Output of a DFT surrogate for real and hypothetical materials.

We ran ML-r²SCAN shifted to the HSE06 gap on orthorhombic Na₂SeO₄ [No. 70] and found that its real part of the refractive index for E ∥ c at 589 nm is 1.59. When ZnGa2TiN4 [I-42m] is calculated with ML-r²SCAN+rVV10 shifted to the HSE06 gap, the real part of the refractive index for E ∥ c at 589 nm is 2.54. When monoclinic Fr₃BaZn₁₂Cd₂P₁₁ [No. 4] is calculated with ML-r²SCAN+rVV10 shifted to the HSE06 gap, the real part of the refractive index for E ∥ c at 589 nm is 3.57. When tetragonal K₂TcBr₆ [No. 139] is calculated with ML-r²SCAN+rVV10 shifted to the HSE06 gap, the real part of the refractive index for E ∥ c at 589 nm is 2.27. When Rb4Pr3SmSe8 [R-3m] is calculated with ML-r²SCAN+rVV10 shifted to the HSE06 gap, the real part of the refractive index for E ∥ c at 589 nm is 2.32. We ran ML-r²SCAN+rVV10 shifted to the HSE06 gap on monoclinic Rb₂NpI₂Cl₄ [No. 12] and found that its real part of the refractive index for E ∥ c at 589 nm is 1.89. When tetragonal Y₂Ti₂O₅S₂ [No. 139] is calculated with ML-r²SCAN shifted to the HSE06 gap, the real part of the refractive index for E ∥ c at 589 nm is 2.58. We ran ML-r²SCAN shifted to the HSE06 gap + spin-orbit coupling on orthorhombic Bi₂CuScO₅ [No. 36] and found that its real part of the refractive index for E ∥ c at 589 nm is 2.59. We ran ML-r²SCAN+rVV10 shifted to the HSE06 gap on Pr2B4O8ICl [Pbcn] and found that its real part of the refractive index for E ∥ c at 589 nm is 1.89. When SrLaAgTeSe2 [Cmcm] is calculated with ML-r²SCAN+rVV10 shifted to the HSE06 gap, the real part of the refractive index for E ∥ c at 589 nm is 2.87. When tetragonal As₁₀H₈CdN₂O₄Se [No. 113] is calculated with ML-r²SCAN+rVV10 shifted to the HSE06 gap, the real part of the refractive index for E ∥ c at 589 nm is 2.51. When Na2Tl12AgCl15 [C2] is calculated with ML-r²SCAN+rVV10 shifted to the HSE06 gap, the real part of the refractive index for E ∥ c at 589 nm is 2.13.